* amorphous Ga0.69Zr0.31Ox: ML-r2SCAN+rVV10 (remark: a learned potential made the glass) mean bond length 1.983 Å
* amorphous Co45Ni23Si25Ca7: ML-DFT (r2SCAN) (remark: a learned potential made the glass) mean bond length 2.582 Å
* amorphous Ni–P–N (71 at.% Ni, 17 at.% P and 12 at.% N): ML-DFT (r2SCAN) (remark: a learned potential made the glass) mean bond length 2.409 Å
* amorphous silicon aluminum lutetium boron oxynitride (Si0.55Al0.2Lu0.19B0.06O1.121N0.436): ML-r2SCAN+rVV10 (remark: a learned potential made the glass) mean bond length 1.852 Å
* amorphous Al0.32Y0.25Hf0.24Sr0.19Ox: ML-r2SCAN+rVV10 (remark: a learned potential made the glass) mean bond length 2.189 Å
* amorphous SiNH (atomic ratio Si:N:H = 76:14:10, density 2.355 g/cm³): ML-r2SCAN+rVV10 (remark: a learned potential made the glass) mean bond length 2.206 Å
* amorphous Ge–Te–S (25 at.% Ge, 27 at.% Te and 48 at.% S): ML-r2SCAN+rVV10 (remark: a learned potential made the glass) mean bond length 2.364 Å
* amorphous Si56Zr32Al12 oxynitride with 34% N: ML-r2SCAN+rVV10 (remark: a learned potential made the glass) mean bond length 1.889 Å
* amorphous Fe–Co–Mo–B (49 at.% Fe, 25 at.% Co, 13 at.% Mo and 13 at.% B): ML-DFT (r2SCAN) (remark: a learned potential made the glass) mean bond length 2.537 Å
* amorphous Si38Y36Hf26 oxynitride with 50% N: ML-r2SCAN+rVV10 (remark: a learned potential made the glass) mean bond length 2.103 Å
* amorphous Sn0.41Ga0.4Zn0.19Ox: ML-r2SCAN+rVV10 (remark: a learned potential made the glass) mean bond length 1.994 Å
* amorphous W–Hf–Co (48 at.% W, 47 at.% Hf and 5 at.% Co): ML-DFT (r2SCAN) (remark: a learned potential made the glass) mean bond length 2.991 Å
* amorphous silicon calcium oxynitride (Si0.79Ca0.21O0.567N0.816): ML-r2SCAN+rVV10 (remark: a learned potential made the glass) mean bond length 1.931 Å
* amorphous Si41Y7Se41Te11: ML-r2SCAN+rVV10 (remark: a learned potential made the glass) mean bond length 2.411 Å
* amorphous Mg–P–Te (12 at.% Mg, 39 at.% P and 49 at.% Te): ML-r2SCAN+rVV10 (remark: a learned potential made the glass) mean bond length 2.546 Å
* amorphous Al0.48Si0.26B0.26Ox: ML-r2SCAN+rVV10 (remark: a learned potential made the glass) mean bond length 1.661 Å
* amorphous Sn0.73Ta0.17Ga0.1Ox: ML-r2SCAN+rVV10 (remark: a learned potential made the glass) mean bond length 2.037 Å
* amorphous Ag–Ge–Te (21 at.% Ag, 27 at.% Ge and 52 at.% Te): ML-r2SCAN+rVV10 (remark: a learned potential made the glass) mean bond length 2.775 Å
* amorphous Ga32In31Sn20Mo17 oxide: ML-r2SCAN+rVV10 (remark: a learned potential made the glass) mean bond length 2.019 Å
* amorphous W0.58Si0.42Ox: ML-r2SCAN+rVV10 (remark: a learned potential made the glass) mean bond length 1.772 Å
* amorphous Ni–Mo–W–N (47 at.% Ni, 37 at.% Mo, 6 at.% W and 10 at.% N): ML-DFT (r2SCAN) (remark: a learned potential made the glass) mean bond length 2.599 Å
* amorphous Hf0.39Ta0.35Si0.26Ox: ML-r2SCAN+rVV10 (remark: a learned potential made the glass) mean bond length 1.951 Å
* amorphous Ga0.55Mg0.23Si0.22Ox: ML-r2SCAN+rVV10 (remark: a learned potential made the glass) mean bond length 1.874 Å
* amorphous Zn0.69Sn0.25Ga0.06Ox: ML-r2SCAN+rVV10 (remark: a learned potential made the glass) mean bond length 2.010 Å